Values estimated by a neural network for materials that may not exist (not calculations).

[ML-r2SCAN+rVV10 with HSE06 band edges] CsCl-type ErMg(100) on an orthorhombic Gd3NbO7(010) substrate (remark: this method failed a lab check; 4f levels left out): Schottky barrier to the conduction band = 0.56 eV
[ML-HSE06, on the structure from r2SCAN+rVV10] RbCuCl4 (C2/c): ion-clamped dielectric constant from the HSE06 hybrid functional = 3.75
[ML-r2SCAN] Ni3Ge2 (Cmcm): B0 = 176 GPa
[ML-r2SCAN] Ti (P63/mmc), aluminum dissolved at low concentration: dissolution energy from the elemental solute = -1.01 eV
[ML-HSE06 + spin-orbit coupling] AlSb–InAlSb (In content 18.75%) heterointerface grown on GaSb(110) (remark: this method failed a lab check): valence band offset (first layer relative to the second layer) = -0.16 eV
[ML-r2SCAN] Au (Fm-3m), zirconium dissolved at low concentration: dissolution energy from the elemental solute = -1.84 eV
[ML-r2SCAN+U] PdGaF5·2H2O (Imma): enthalpy of formation = -1.83 eV atom⁻¹
[ML-r2SCAN] MgRh2Al10 (Cmcm): enthalpy of formation = -0.44 eV atom⁻¹